These calculated values have been blurred a little, so none is exact

{"formula": "Hf0.5Zr0.5O2 in hafnia's polar orthorhombic form, with Hf and Zr in alternate (001) planes", "case": "1NN complex of substitutional La on the Hf site with the La_Hf substitutional defect", "xc": "approximate HSE06", "remark": "the host may rearrange around La_Hf–La_Hf(0); La_Hf–La_Hf can rearrange into a lower defect", "binding energy, neutral complex from neutral partners [eV]": 0.15}
{"formula": "monoclinic ZrO2", "case": "complex of an Al atom occupying a Zr site and a Si_Zr substitution", "xc": "approximate HSE06", "remark": "the host may rearrange around Al_Zr–Si_Zr(+2); the host may rearrange around Al_Zr(+1)", "binding energy (positive if they attract) (Al_Zr(+1) + Si_Zr(+1) → Al_Zr–Si_Zr(+2)) [eV]": 0.85}
{"formula": "Si3N4", "sg": "P63/m", "case": "interstitially diffusing Au [+1], β-phase", "xc": "approximate r2SCAN", "migration energy (along [0 0 1]) [eV]": 0.53}
{"formula": "SnO2", "sg": "P42/mnm", "case": "interstitially diffusing S with charge +2, rutile", "xc": "approximate r2SCAN", "migration enthalpy (along [0 0 1]) [eV]": 1.01}
{"formula": "θ-Al2O3", "case": "F_O-Ga_Al complex", "xc": "approximate HSE06", "pair binding energy at total charge +1 [eV]": 0.01}
{"formula": "quartz (SiO2)", "sg": "P3221", "case": "Ge substituting for Si paired with a vacancy on the Si site", "xc": "approximate HSE06", "remark": "a lower state of Ge_Si–v_Si(+1) may be missing; Ge_Si–v_Si can rearrange into a lower defect", "+1/0 thermodynamic level (from VBM) [eV]": 1.23}
{"formula": "La2O3", "sg": "P-3m1", "case": "migration of interstitial bromine, hexagonal, charge +1", "xc": "approximate r2SCAN", "migration barrier (within the (0 0 1) plane) [eV]": 1.93}
{"formula": "zinc-blende GaAs", "case": "nearest-neighbor pair of an As vacancy and B at a Ga site", "xc": "approximate HSE06", "remark": "the host may rearrange around B_Ga–v_As(-1); B_Ga–v_As can rearrange into a lower defect; v_As can rearrange into a lower defect", "binding energy when E_F lies at the conduction band's bottom [eV]": -0.19}
{"formula": "rutile GeO2", "sg": "P42/mnm", "case": "N_O-N_O pair", "xc": "approximate HSE06", "pair binding energy (N_O(0) + N_O(+3) → N_O–N_O(+3)) [eV]": 2.94}
{"formula": "4H-SiC", "sg": "P63mc", "case": "substitutional gallium on the silicon sublattice", "xc": "approximate HSE06", "thermodynamic charge transition level (0/-1) from the valence band [eV]": 0.27}
{"formula": "Si-I", "case": "B on Si's site next to In on Si's site", "xc": "approximate HSE06", "binding energy (positive if they attract) (between neutral defects) [eV]": 0.63}
{"formula": "polar orthorhombic HfO2", "case": "Mg on the Hf sublattice paired with Ta occupying one Hf site at nearest-neighbour distance", "xc": "approximate HSE06", "remark": "the host may rearrange around Mg_Hf–Ta_Hf(+2); a lower state of Mg_Hf–Ta_Hf(+2) may be missing; the host may rearrange around Mg_Hf(+1)", "binding energy (positive if they attract) (Fermi level at the host's own trapped hole's level) [eV]": 0.8}
{"formula": "wurtzite GaN", "case": "complex of substitutional C on the N sublattice and a Mg_Ga substitution", "xc": "approximate HSE06", "energy of the +4/+2 transition below the conduction band bottom [eV]": 2.77}
{"formula": "zinc-blende AlAs", "case": "+2 state of the interstitial Sn atom", "xc": "approximate HSE06", "activation energy for migration (in all three dimensions) [eV]": 0.96}
{"formula": "crystalline InGaZnO4, with Ga and Zn ordered in rows", "case": "Zn on Ga's site next to Zn on Ga's site", "xc": "approximate HSE06", "binding energy for all-neutral constituents [eV]": 0.47}
{"formula": "cubic In2O3", "case": "substitutional Ga on the In sublattice paired with a V_O vacancy", "xc": "approximate HSE06", "pair binding energy for a Fermi level at mid-gap [eV]": 0.49}
{"formula": "WS2", "case": "interstitial Fe atom carrying total charge 0, bulk 2H, unpaired electrons: 2", "xc": "approximate r2SCAN", "diffusion barrier (within the (0 0 1) plane) [eV]": 0.64}
{"formula": "hafnon, HfSiO4", "case": "complex of F at an O site and F on the O site", "xc": "approximate HSE06", "remark": "F_O–F_O(0) has rearranged away from the named sites; the host may rearrange around F_O–F_O(0); the host may rearrange around F_O(-1)", "pair binding energy at total charge 0 [eV]": 1.29}
{"formula": "Ge", "sg": "Fd-3m", "case": "mobile interstitial Ti [+2], diamond-cubic, unpaired electrons: 2", "xc": "approximate r2SCAN", "hopping barrier for long-range diffusion (in all three dimensions) [eV]": 0.43}
{"formula": "orthorhombic YF3", "case": "Hf_i [+2]", "xc": "approximate HSE06", "remark": "At the highest saddle the closed shell isn't the lowest electronic state", "rate-limiting migration barrier (along [0 1 0]) [eV]": 1}
{"formula": "litharge-type SnO", "case": "fluorine in place of one oxygen atom next to a Na_Sn substitution", "xc": "approximate HSE06", "binding energy associated with F_O(+1) + Na_Sn(-1) → F_O–Na_Sn(0) [eV]": 0.51}
{"formula": "wurtzite AlN", "sg": "P63mc", "case": "Hf-on-Al substitution paired with one C atom in place of a host N atom at nearest-neighbour distance", "xc": "approximate HSE06", "energy of the +3/+1 transition below the conduction band bottom [eV]": 5.45}
{"formula": "cubic Y2O3", "case": "O_i defect directly beside Zr substituting for Y", "xc": "approximate HSE06", "energy lowering upon pairing, Zr_Y(+1) + O_i(+1) → Zr_Y–O_i(+2) [eV]": -0.23}
{"formula": "β-Ga2O3", "case": "N on the O sublattice as a nearest neighbour of C occupying one O site", "xc": "approximate HSE06", "binding energy for E_F pinned at the conduction band's bottom [eV]": 1.12}